Output of a DFT surrogate for known or invented materials (not calculations):

ML-r2SCAN+rVV10 run on amorphous 72Al2O3·28Y2O3 (remark: a learned potential made the glass) finished: average distance between bonded atoms = 1.986 Å
ML-r2SCAN+rVV10 run on amorphous 49.4CaO·13.3Ga2O3·13.3Al2O3·24.1GeO2 (remark: a learned potential made the glass) finished: average distance between bonded atoms = 2.087 Å
ML-r²SCAN run on amorphous W84Mo9Te7 (remark: a learned potential made the glass) finished: average distance between bonded atoms = 2.886 Å
ML-r2SCAN+rVV10 run on amorphous 83P2O5·17Al2O3 (remark: a learned potential made the glass) finished: average distance between bonded atoms = 1.614 Å
ML-r²SCAN run on Ni70Ta6Si24 glass (remark: a learned potential made the glass) finished: average distance between bonded atoms = 2.504 Å
ML-r2SCAN+rVV10 run on amorphous Al50Hf41Mg9 oxide (remark: a learned potential made the glass) finished: average distance between bonded atoms = 1.973 Å
ML-r2SCAN+rVV10 run on amorphous Si0.88Ge0.12O0.58N0.947 (remark: a learned potential made the glass) finished: average distance between bonded atoms = 1.728 Å
ML-r2SCAN+rVV10 run on amorphous 71.8TeO2·28.2Al2O3 (remark: a learned potential made the glass) finished: average distance between bonded atoms = 1.869 Å
ML-r2SCAN+rVV10 run on amorphous Si54Zr34B12 oxide (remark: a learned potential made the glass) finished: average distance between bonded atoms = 1.804 Å
ML-r2SCAN+rVV10 run on amorphous 63.9In2O3·36.1HfO2 (remark: a learned potential made the glass) finished: average distance between bonded atoms = 2.145 Å
ML-r2SCAN+rVV10 run on amorphous 68.4WO3·31.6P2O5 (remark: a learned potential made the glass) finished: average distance between bonded atoms = 1.771 Å
ML-r2SCAN+rVV10 run on amorphous Ge14Si38Te48 (remark: a learned potential made the glass) finished: average distance between bonded atoms = 2.520 Å